Rough figures, taken from calculations and perturbed at random

compound; symmetry; case; theory; remark; result
Ge; Fd-3m; B_i carrying total charge +1, diamond-cubic; approximate r2SCAN; -; hopping barrier for long-range diffusion (in all three dimensions) 0.08 eV
CaF2; -; +2 state of interstitial Mo atoms, fluorite-type; approximate HSE06; "r2SCAN's barrier changed by -0.50 eV from the smaller supercell to the larger, so it may not be converged in the cell's size; The program warned of excitonic_instability at the lowest form or on the highest hop, so an electronic state may not be the lowest; At the highest saddle the closed shell isn't the lowest electronic state; If the spin changes on the way, to 2 unpaired electrons, the barrier in r2SCAN in the smaller cell could be as low as 3.77 eV; If the spin changes on the way, to 4 unpaired electrons, the barrier in r2SCAN could be as low as 2.74 eV; If the spin changes on the way, to 4 unpaired electrons, the barrier in HSE06 could be as low as 2.74 eV"; migration barrier (in all three dimensions) 4.21 eV
α-Al2O3; -; Cu in interstitial configuration in charge state +1; approximate r2SCAN; -; migration enthalpy (within the (0 0 1) plane) 2.49 eV
BeO; P63mc; Sb(i) [+3], wurtzite; approximate r2SCAN; In r2SCAN a form with the displaced host atom further from the guest, or the host further rearranged, lies up to 0.1 eV below the lowest compact form; migration energy (in all three dimensions) 2.33 eV
CdTe; F-43m; H migration by the interstitial mechanism, zinc-blende, charge +1; approximate HSE06; -; migration barrier (in all three dimensions) 0.77 eV
cubic BN; -; Ta(i) in charge state +2, unpaired electrons: 1; approximate r2SCAN; -; activation energy for migration (in all three dimensions) 2.63 eV
SiC; -; N on the C site paired with a C vacancy with charge +1, 3C; approximate HSE06; -; diffusion barrier (in all three dimensions) 3.83 eV
SnO2; -; Al interstitial [+3], rutile; approximate r2SCAN; -; energy barrier for diffusion (excluding formation) (along [0 0 1]) 0.37 eV